Cd₂MgSe₂S (Cmc2₁, orthorhombic), point defect N_S, in the growth regime where the defect forms most readily / ML-r²SCAN+rVV10 with HSE06 band edges (remark: further charges may be stable) / formation energy with Fermi level in mid gap: 2.29 eV